TlGeTa2Te2 (P63/mmc) by ML-r²SCAN+rVV10 -> shear modulus μ 31.5 GPa
InP2 (No. 191) by ML-r²SCAN+rVV10 -> shear modulus μ 29.5 GPa